Estimates, from a fitted model

For each compound: ML-estimated band gap [eV]; ML-estimated maximum zone-centre phonon frequency [cm⁻¹]; ML-estimated polycrystalline bulk modulus [GPa]; ML-estimated Debye temperature θ_D [K]; ML-estimated volume per atom [Å³/atom]
AlSr2SbO6, 4.4 828 178 590 11.68
SnBi2O5, 2.9 726 76 300 14.82
Ba(YSe2)2, 2.3 216 55 240 28.4
KLi2As, 1.5 405 22.2 320 22.7
SrMgSnSe3.96S0.04, 2.0 307 33.0 210 28.4
Eu3Si2Ag2Se8, 2.2 370 42.1 190 25.6
P2W3O11, 1.5 1088 106 400 12.46
CsTi1.12W0.88O6, 3.2 998 88 360 15.29
Mg4Hf3S10 [I4/mmm, no. 139], 2.4 393 69 310 20.8
Pr2HfS5, 1.5 362 84 290 21.1
NaAlZn2S4, 3.9 453 56 320 21.0
NaZnN [F-43m, no. 216], 1.4 417 87 480 12.68
Cd0.22Ca0.78O, 4.4 417 120 530 13.61
Eu2Si2NiS6O, 1.9 721 53 280 21.2
Li2.2As0.62O0.38, 1.8 542 44.5 490 13.16
AgS2, 1.6 481 59 240 19.64